According to ML-r2SCAN, Mg2ZnN2 (space group P3m1) has a shear modulus of 59 GPa.

At the ML-r2SCAN level, PbCu$_4$Au$_3$O$_{12}$ (space group Im$\bar{3}$, #204) shows a shear modulus of 78 GPa.

According to ML-r2SCAN, ScTl$_4$CdH$_3$I$_9$N (space group R3c, #161) has a shear modulus of 5.5 GPa.

At the ML-r2SCAN+rVV10 level, CsAc$_3$SbAsTe$_2$ (space group P2/m, #10) shows a shear modulus of 21.9 GPa.